Formula & Symmetry & Method & Mean electron effective mass [electron masses] \\
\hline
Na4SnSe4 & Pnma & ML-r2SCAN+rVV10 & 0.34 \\